Ge0.875Sn0.125/MgS0.9375Te0.0625, strained to GaAs (001) / ML-HSE06 + spin-orbit coupling (remark: this method failed a lab check) / conduction band discontinuity ΔEc (positive if higher in the second layer): 0.59 eV
Nb10SSi6(10-10) (P-31m, no. 162) / ML-r2SCAN meta-GGA / WF: 4.59 eV
Ir (Fm-3m, no. 225), Ge at infinite dilution / ML-r2SCAN meta-GGA / solution energy relative to the elemental solute: 0.46 eV
gadolinium scandate (001)/tin niobate (11-1) / ML-r2SCAN+rVV10 (remark: this method failed a lab check) / work of separation per unit area: 1.52 J/m2
As40Sb8S52 glass / ML-r2SCAN+D3 (remark: a learned potential made the glass) / formation energy E_f: -0.07 eV per atom
CoGa3 on Ga2AsSb(110) / ML-r2SCAN meta-GGA / interfacial energy: 0.79 J/m2
GeLa2P2Sr4Te4(01-1) (P-1, no. 2), from the bulk band edges / ML-HSE06 hybrid DFT / ionization potential: 4.00 eV
Ca2PtSr (Cmcm, no. 63) / ML-r2SCAN+rVV10 / rigidity modulus: 14.4 GPa
TaPd5Pt6 (Immm) / ML-r2SCAN meta-GGA / bulk modulus B0: 233 GPa
AsCdHgI(001) (Pmma, no. 51) / ML-r2SCAN+rVV10 / ionization potential: 5.70 eV
C8HCsN4O2 (P-1) / ML-HSE06 hybrid DFT / estimated band gap Eg: 2.40 eV
Mo3NS7Sc8Se4 (R-3m, no. 166) / ML-r2SCAN meta-GGA / bulk modulus B0: 99 GPa
In0.25Al0.125Ga0.625As/Al0.1875Ga0.8125As0.5P0.5 on GaAs(110) / ML-HSE06 + spin-orbit coupling (remark: this method failed a lab check) / conduction band discontinuity ΔEc (positive if higher in the second layer): 0.32 eV
Co2Sc6Zn(011) (Immm, no. 71) / ML-r2SCAN meta-GGA / WF: 3.56 eV
AsN15Tb3Te3Y13 (P-3m1, no. 164), T/K = 300 / ML-r2SCAN meta-GGA / lattice thermal conductivity κ_pure of isotopically pure material: 5.7 W/(m K)
Au6HfTi (C2/m, no. 12) / ML-r2SCAN meta-GGA / plasma energy: 3.65 eV
Ga2S3 (Ia-3, no. 206), temperature: 300 / ML-r2SCAN meta-GGA / isotope-pure κph at T = 300 K, averaged over directions (BTE, r2SCAN): 2.19 W/(m K)
platinum(100)/tetragonal barium titanate (100), lattice match 4 / ML-r2SCAN+rVV10 (remark: this method failed a lab check) / work of separation per unit area: 1.80 J/m2
F3LiOTi (Pna21, no. 33) / ML-r2SCAN meta-GGA / bulk modulus B0: 61 GPa
Al3ErNa6O9 (Fdd2, no. 43) / ML-HSE06 hybrid DFT (remark: 4f levels left out) / estimated band gap Eg: 5.01 eV
Al6S4Te8Zn3 (Fm-3m, no. 225) / ML-r2SCAN+rVV10 / formation enthalpy: -0.65 eV per atom
BiCa2F (P21/c, no. 14), C incorporated on the Bi sublattice / ML-r2SCAN+rVV10 with HSE06 band edges (remark: further charges may be stable) / (0/-) thermodynamic transition level above the valence band edge: 0.44 eV
ullmannite-type BiIrS, H incorporated on the S sublattice / ML-r2SCAN with HSE06 band edges (remark: further charges may be stable) / (+/0) thermodynamic transition level above the valence band edge: 1.06 eV
Cs2Cu3Se4 (R32, no. 155) / ML-TASK / estimated band gap Eg: 0.00 eV